ML estimates for materials that may not exist (not calculations)

We ran ML-DFT (r2SCAN) on Zr2CrMgN4 (I-4m2, No. 119) and found that its modulus of elasticity in shear is 159 GPa. When Mg2B2Te5 (C2, No. 5) is calculated with ML-DFT (r2SCAN), the modulus of elasticity in shear is 14.0 GPa. We ran ML-DFT (r2SCAN) on RuLaPN (P4/nmm, No. 129) and found that its modulus of elasticity in shear is 92 GPa. When MoO2F (P3_121, No. 152) is calculated with ML-r2SCAN+rVV10, the modulus of elasticity in shear is 83 GPa.